intermetallic BaMg2Zn10 (space group Fmmm, orthorhombic) by ML-r2SCAN → unscreened plasma frequency 5.11 eV
intermetallic Sr2AgZn7 (space group P-4m2, tetragonal) by ML-r2SCAN → unscreened plasma frequency 5.58 eV
Zr4CuC2 (zirconium copper carbide) (space group Cmcm, orthorhombic) by ML-r2SCAN → unscreened plasma frequency 2.79 eV
intermetallic CaAu3Ga (space group I4mm, tetragonal) by ML-r2SCAN → unscreened plasma frequency 5.50 eV
NiSi3 (nickel silicide) (space group Cmcm, orthorhombic) by ML-r2SCAN → unscreened plasma frequency 4.97 eV
ZnCrB2 (zinc chromium boride) (space group Amm2, orthorhombic) by ML-r2SCAN → unscreened plasma frequency 2.52 eV
Ba2CaMnO6 (barium calcium manganese oxide) (space group C2/c, monoclinic) by ML-r2SCAN+U → unscreened plasma frequency 0.85 eV
ZnGe4Al (space group C2/c) by ML-r2SCAN → unscreened plasma frequency 3.47 eV
intermetallic VCrGa2 (space group Fm-3m, cubic) by ML-r2SCAN → unscreened plasma frequency 3.94 eV
Si2Ru3RhW2 (space group P-3m1) by ML-r2SCAN → unscreened plasma frequency 4.06 eV
intermetallic Mg4RhAl (space group P4/mmm, tetragonal) by ML-r2SCAN → unscreened plasma frequency 5.38 eV
ordered TaSe1.5Te0.5 (space group P-6m2, hexagonal) by ML-r2SCAN+rVV10 → unscreened plasma frequency 1.92 eV
Fe2Co8Rh (space group C2/m) by ML-r2SCAN → unscreened plasma frequency 5.86 eV
Y4ZrAl2Au8O8 (space group P3m1, trigonal) by ML-r2SCAN → unscreened plasma frequency 3.33 eV
intermetallic Ti6CuMn2 (space group P-62m, hexagonal) by ML-r2SCAN → unscreened plasma frequency 2.53 eV
MgTiSnAs3 (magnesium titanium tin arsenide) (space group C2/m, monoclinic) by ML-r2SCAN → unscreened plasma frequency 2.76 eV
MgTa5V10Ni2Sb6 (space group R-3m, rhombohedral) by ML-r2SCAN → unscreened plasma frequency 1.66 eV
Th2ZnP2Pd10 (space group P3m1, trigonal) by ML-r2SCAN → unscreened plasma frequency 2.61 eV
LaMg11Ga3AgRh (space group Pm, monoclinic) by ML-r2SCAN → unscreened plasma frequency 3.36 eV
intermetallic BaMg2Ga (space group Cmcm, orthorhombic) by ML-r2SCAN → unscreened plasma frequency 3.02 eV
Sc2Ru5MgSi2 (space group P4/mbm) by ML-r2SCAN → unscreened plasma frequency 3.42 eV
intermetallic SrMn4Mg8 (space group I4/mmm, tetragonal) by ML-r2SCAN → unscreened plasma frequency 2.76 eV
TaIr9Au2 (space group P4/mmm) by ML-r2SCAN → unscreened plasma frequency 5.13 eV
Hf3Pt4Si4 (space group Immm) by ML-r2SCAN → unscreened plasma frequency 1.92 eV